Predictions of a model fitted to DFT for materials that may not exist.

With ML-r²SCAN, we obtain for Ga2TeS2 (Cc, No. 9) a maximum effective transverse piezoelectric stress constant of a clamped thin film of 0.215 C/m².
With ML-r2SCAN and PBEsol+U, we obtain for Cu2CoGeS4 (I-42m, No. 121) a maximum effective transverse piezoelectric stress constant of a clamped thin film of 0.069 C/m².
With ML-r2SCAN+rVV10 and r2SCAN, we obtain for BaAu2GeSe3S (P1, No. 1) a maximum effective transverse piezoelectric stress constant of a clamped thin film of 0.314 C/m².
Calculations on Pb4GeSe5 (I4) with ML-r2SCAN+rVV10 and r2SCAN yield a maximum effective transverse piezoelectric stress constant of a clamped thin film of 1.04 C/m².
Calculations on Cs2Sr2Si3O9 (Pmm2, No. 25) with ML-r²SCAN yield a maximum effective transverse piezoelectric stress constant of a clamped thin film of 0.121 C/m².
Calculations on NaCd2AlS4 (I-42m) with ML-r²SCAN yield a maximum effective transverse piezoelectric stress constant of a clamped thin film of 0.44 C/m².
Calculations on Li2MgGeTe4 (I-42m) with ML-r2SCAN+rVV10 and r2SCAN yield a maximum effective transverse piezoelectric stress constant of a clamped thin film of 0.104 C/m².
Calculations on Mg2GaAlO5 (Ima2, No. 46) with ML-r²SCAN yield a maximum effective transverse piezoelectric stress constant of a clamped thin film of 0.62 C/m².
With ML-r²SCAN, we obtain for Cr6InSe2S14 (P4mm, No. 99) a maximum effective transverse piezoelectric stress constant of a clamped thin film of 0.104 C/m².
Calculations on ordered ZrPdIn0.5Al0.5 (I-42d, No. 122) with ML-r²SCAN yield a maximum effective transverse piezoelectric stress constant of a clamped thin film of 0.140 C/m².
With ML-r²SCAN, we obtain for AgInCr2O8 (I-4m2) a maximum effective transverse piezoelectric stress constant of a clamped thin film of 0.44 C/m².
Calculations on Ba3GaSbO7 (I4mm, No. 107) with ML-r2SCAN+U and HSE06 yield a maximum effective transverse piezoelectric stress constant of a clamped thin film of 0.53 C/m².